ML estimates for real and hypothetical materials.

According to ML-r²SCAN+rVV10 with HSE06 band edges, TiO₂(100) [P4₂/mnm] contacted by fcc Cu(111), lattice match 3 (remark: this method failed a lab check) has an n-type Schottky barrier of 0.5 eV.